To the reader: each result here is what a machine-learned model estimates the named functional would give, not a calculation or measurement. Some random noise has been added.

Applied to the Sn (100)-on-C-ended WC (0001) interface carrying a sheet density of 1.3e15 C atoms per cm² (remark: not checked against measurements), surrogate DFT (r2SCAN) gives the relaxed film-substrate work of separation as 0.4 J/m2.
Estimated E_bind (positive means attraction) for neutral pair from neutral constituents for P-site Te next to vanadium in an interstitial position in gallium phosphide (surrogate hybrid DFT (HSE06)): 0.23 eV.
The surrogate r2SCAN+rVV10 result for the separation energy per unit area (after relaxation, impurity kept on the side that minimizes the energy) of an overlayer of Ag (001) on W₂C (111) with 3.1e14 atoms/cm² of N at the buried interface (remark: this method has passed no lab check, and failed one on pairs that react) is 1.6 J/m2.
In the surrogate hybrid DFT (HSE06) description of Ti on Ge's site next to interstitial Pd in diamond-cubic Ge (Fd-3m), the E_bind (neutral pair from neutral constituents, positive = bound) is about 1.6 eV.
The surrogate hybrid DFT (HSE06) value of the interstitial-to-cluster binding energy for one Hf atom in an interstitial position held at the vacancy-centred Se2V cluster in diamond-cubic Ge (remark: all defects neutral) is about 2.8 eV.
The surrogate DFT (r2SCAN) segregation energy (best interface site versus semiconductor bulk, negative values favour pile-up) for an extra Ti atom between lattice sites at the junction of V₃Si and Ge (110) (remark: an idealized interface) is about -2.50 eV.
Surrogate DFT (r2SCAN) relaxed work of separation (impurity left on the energetically preferred surface) for the Ag (111)/SrO (001) interface after the addition of 10.6 atoms/nm² of Cl (remark: not checked against measurements): about 0.7 J/m2.
With surrogate DFT (r2SCAN), the dopant segregation energy (positive if the dopant prefers the semiconductor interior to every interface site) for an interface between Os (hcp) and Ge (111) containing the Ta_i defect (remark: an idealized interface) is about -2.6 eV.
Evaluating the interstitial binding energy (relative to the existing neutral cluster and a distant neutral interstitial, positive if bound) for the defect in diamond cubic Si (Fd-3m) made by adding an interstitial Cu atom to the Ge4V complex with surrogate hybrid DFT (HSE06) gives 3.2 eV.
With the surrogate DFT (r2SCAN) functional, the interfacial dopant segregation energy for Ge substituting for Si at the interface of Si (100) with an overlayer of NbCo₂Ga (remark: an idealized interface) works out to -1.5 eV.
Surrogate hybrid DFT (HSE06) | Pd substituting for Ge next to Be substituting for Si (Pd<sub>Ge</sub>–Be<sub>Si</sub>) in zincblende SiGe (ordered alloy structure) | binding energy (neutral defects, positive = bound) | about 0.7 eV
System: Al (111) deposited over 1.9 Si atoms per square nanometre on MgB-ended MgB₂ (101̄4) (remark: this method has passed no lab check, and failed one on pairs that react); functional: surrogate r2SCAN+rVV10; work of separation after relaxation: 1.8 J/m2.
At the surrogate DFT (r2SCAN) level, the work of adhesion (energy per area to part the interface into relaxed surfaces, leaving the impurity where the energy is lower) for Ag (111) bonded to CaMoO₄ (112) with 1.2e15 atoms/cm² of S in between (remark: not checked against measurements) is 0.3 J/m2.
